Values estimated by a neural network for known or invented materials

Within ML-r2SCAN+rVV10 with HSE06 band edges, the thallium(101̄0)/monolayer bismuth telluride contact (remark: this method failed a lab check) is found to have a Schottky barrier height for electrons of -0.81 eV.
Within ML-DFT-r2SCAN, SbSc(PO4)2 (space group P-3m1) is found to have an effective mass of electrons of 1.38 m0.
Within ML-r2SCAN+rVV10 with HSE06 band edges, the tantalum nitride (110)/monolayer α-In₂Se₃ (octahedral indium down) contact (remark: this method failed a lab check) is found to have a Schottky barrier height for electrons of 0.06 eV.
Within ML-HSE06 with spin–orbit coupling, a SiGe (6.25% Ge)/SiGe (3.125% Ge) heterostructure grown on Si₀.₂₅Ge₀.₇₅(001) (remark: this method failed a lab check) is found to have a valence band offset of Si₀.₉₃₇₅Ge₀.₀₆₂₅ with respect to Si₀.₉₆₈₇₅Ge₀.₀₃₁₂₅ of 0.01 eV.
Within ML-DFT-r2SCAN, Ir₂PtW (space group Amm2) is found to have an enthalpy of formation of -0.27 eV/atom.
Within ML-r2SCAN+rVV10, a-Ge₀.₄As₀.₀₉Sb₀.₀₇Te₀.₄₄ (remark: a learned potential made the glass) is found to have a modulus of elasticity in tension of 29.2 GPa.
Silicon on the phosphorus site (Si_{P}) in MgP₂Si (space group I4̄2d) (in the growth limit that most favours this defect) was studied in ML-r2SCAN with HSE06 band edges (remark: further charges may be stable), where its defect formation energy at mid-gap equals 1.83 eV.
orthorhombic palladium monosilicide (011) on a trigonal tin diselenide (0001) substrate was studied in ML-r2SCAN+rVV10 (remark: this method failed a lab check), where its W_sep equals 0.99 J m⁻².
As₆Cr₃Fe₂Mn₃ (space group Pmmm) was studied in ML-r2SCAN+rVV10 (remark: without LO-TO splitting), where its highest-frequency Γ mode without LO–TO splitting equals 292 cm⁻¹.
Within ML-DFT-HSE06, a (001)-oriented ILuO surface (space group P4/nmm) (from the bulk band edges) is found to have an E_vac − E_VBM of 6.84 eV.
Within ML-DFT-r2SCAN, Pt at infinite dilution in Pd is found to have a heat of solution with respect to the pure elemental solute of -0.10 eV.
A dilute Ag solute in Ir (space group P63/mmc) was studied in ML-DFT-r2SCAN, where its heat of solution with respect to the pure elemental solute equals 1.55 eV.
Within ML-DFT-r2SCAN, a-Sn₀.₀₇As₀.₅₄Te₀.₃₉ (remark: a learned potential made the glass) is found to have an ε_s of 26.4.
Within ML-r2SCAN+rVV10, bilayer AlSiTe3 (remark: this method failed a lab check) is found to have a work of separation W_sep of 0.246 J m⁻².
a-Si₀.₃₅C₀.₃₁O₀.₁H₀.₂₄ (mass density 1.943 g cm⁻³) was studied in ML-r2SCAN+rVV10 (remark: a learned potential made the glass), where its energy of formation ΔE_f equals -0.34 eV/atom.
AsNi₆Si (space group Cmcm) was studied in ML-DFT-r2SCAN (remark: without LO-TO splitting), where its highest-frequency Γ mode without LO–TO splitting equals 364 cm⁻¹.
Within ML-r2SCAN+rVV10, monolayer BiOI on Tl(0001) is found to have an ideal work of separation (unrelaxed) of 0.36 J m⁻².
a (131)-oriented LaN₄Nb₂ surface (space group Cmcm) was studied in ML-DFT-r2SCAN, where its surface energy σ equals 1.20 J m⁻².
Within ML-DFT-r2SCAN, Ca2Ir4AgGe3 (space group P-4m2) is found to have an unscreened plasma frequency of 3.43 eV.
Within ML-DFT-r2SCAN, AlGaO₆Sc₂ (space group P2₁/c) is found to have a predicted band gap of 5.09 eV.
a-Bi₀.₇₅Ti₀.₂₅O₁.₆₂₅ was studied in ML-DFT-r2SCAN (remark: a learned potential made the glass), where its ε_s equals 28.4.
Within ML-r2SCAN+rVV10 with HSE06 band edges, tetragonal titanium hydride (101) on top of orthorhombic indium vanadate (011) (remark: this method failed a lab check) is found to have a Schottky barrier height for electrons of 0.94 eV.
Within ML-r2SCAN+rVV10, BL Ge₂Se (remark: this method failed a lab check) is found to have a work of separation W_sep of 0.336 J m⁻².
Sn12FeGe3S20 (space group Pm) was studied in ML-r2SCAN+rVV10 (remark: without LO-TO splitting), where its highest-frequency Γ mode without LO–TO splitting equals 365 cm⁻¹.